Learned estimates of DFT results for known or invented materials.

When migration of the Fe interstitial in Fe2(PoO3)Cl2 in Pccn, no. 56 (ion charge: 2, path: the easiest) is calculated with ML-r2SCAN+rVV10 on a learned potential's paths, the migration barrier is 1.14 eV.
When MgSn2O5 in Cmcm, no. 63 is calculated with ML-r2SCAN, the mean electron effective mass is 0.30 electron masses.
When amorphous Ta0.9Tm0.1O2.4 on monolayer MoS2 is calculated with ML-r2SCAN with hybrid band edges (remark: a learned potential made the glass; this method failed a lab check; 4f levels left out), the electron barrier is 1.24 eV.
We ran ML-r2SCAN on a-Hf13.3Al11.8Si10La1.8O54.8N8.2 (remark: a learned potential made the glass) and found that its static dielectric constant is 12.2.
We ran ML-r2SCAN on Re8RuOs in Pm, no. 6 and found that its estimated band gap is 0.00 eV.
We ran ML-r2SCAN on a-Sr-Ge-La-O (cation ratio Sr:Ge:La = 67:29:4) (remark: a learned potential made the glass) and found that its formation energy is -2.83 eV/atom.
We ran ML-r2SCAN+rVV10 on α-Ta(111)/C49 ZrSi2(021), fit 4 (remark: this method failed a lab check) and found that its work of separation is 4.10 J/m².
When PbZrO3/PbTi0.5Zr0.5O3 on PbHf0.25Sn0.75O3(001) is calculated with an ML model of a dielectric-dependent hybrid + spin-orbit coupling (remark: this method failed a lab check), the electron barrier from the first layer into the second is -0.30 eV.
When PaRuI6 in P-31m, no. 162 is calculated with ML-r2SCAN+U+rVV10, the mean electron effective mass is 6.2 electron masses.
We ran ML-r2SCAN on Pd4InZn3 in R3, no. 146 and found that its plasma frequency is 5.84 eV.
When Zn4MnGa2Te8 in I-4m2 is calculated with ML-r2SCAN+rVV10, the estimated band gap is 1.38 eV.
When a-Al-Hf-Zr-O (cation ratio Al:Hf:Zr = 62:35:3) is calculated with ML-r2SCAN+rVV10 (remark: a learned potential made the glass), the formation energy is -3.43 eV/atom.